Surrogate-model predictions

{"compound": "Pm-3m Pd3Sn(100)/P-421m BaTe3(001) stack", "method": "estimated r2SCAN+rVV10", "remark": "this method failed a lab check: work of separation", "ideal work of separation [J m⁻²]": 1.9}
{"compound": "Fm-3m Co2FeAl(100)/Fm-3m NaCl(100) stack", "method": "estimated r2SCAN+rVV10", "remark": "this method failed a lab check: work of separation", "ideal work of separation [J m⁻²]": 0.5}
{"compound": "P63/mmc Zr(0001)/Fm-3m NaF(100) stack", "method": "estimated r2SCAN+rVV10", "remark": "this method failed a lab check: work of separation", "ideal work of separation [J m⁻²]": 0.5}
{"compound": "P6/mmm ZrB2(0001)/P42/mnm TiO2(101) stack", "method": "estimated r2SCAN+rVV10", "remark": "this method failed a lab check: work of separation", "ideal work of separation [J m⁻²]": 3.5}
{"compound": "Fm-3m Ni(111)/P3121 AlAsO4(0001) stack", "method": "estimated r2SCAN+rVV10", "remark": "this method failed a lab check: work of separation", "ideal work of separation [J m⁻²]": 1.4}
{"compound": "Pm-3m ScAl3(110)/Fm-3m CaO(100) stack", "method": "estimated r2SCAN+rVV10", "remark": "this method failed a lab check: work of separation", "ideal work of separation [J m⁻²]": 1}
{"compound": "I4/mcm W5Si3(110)/Fm-3m La(100) stack", "method": "estimated r2SCAN+rVV10", "ideal work of separation [J m⁻²]": 3}
{"compound": "Pmmn Ag3Sn(100) on P4/nmm TaMoN(001)", "method": "estimated r2SCAN+rVV10", "ideal work of separation [J m⁻²]": 1.4}
{"compound": "Fm-3m TbTe(100)/P42/mnm ZnF2(100) stack", "method": "estimated r2SCAN+rVV10", "remark": "this method failed a lab check: work of separation", "ideal work of separation [J m⁻²]": 1.2}
{"compound": "P6/mmm ThIr5(10-10)/P63/mmc TiSe(10-10) stack", "method": "estimated r2SCAN+rVV10", "ideal work of separation [J m⁻²]": 3}
{"compound": "F-43m HoNiSb(110)/P63/mmc MoTe2(0001) stack", "method": "estimated r2SCAN+rVV10", "ideal work of separation [J m⁻²]": 0.8}
{"compound": "Pnma Nb2C(100)/Pnma Ca2Sn(001) stack", "method": "estimated r2SCAN+rVV10", "remark": "this method failed a lab check: work of separation", "ideal work of separation [J m⁻²]": 1.9}
{"compound": "P-43m Cu3NbSe4(100)/I-4 ZnGa2Se4(100) stack", "method": "estimated r2SCAN+rVV10", "ideal work of separation [J m⁻²]": 0.4}
{"compound": "Fm-3m Pd(110)/P21/m ZrTe3(10-1) stack", "method": "estimated r2SCAN+rVV10", "ideal work of separation [J m⁻²]": 2.5}
{"compound": "P3221 CaIr2P2(0001)/R-3m KPrO2(0001) stack", "method": "estimated r2SCAN+rVV10", "ideal work of separation [J m⁻²]": 0.7}
{"compound": "P6/mmm LaGa2(0001)/Fm-3m HfO2(111) stack", "method": "estimated r2SCAN+rVV10", "remark": "this method failed a lab check: work of separation", "ideal work of separation [J m⁻²]": 1.4}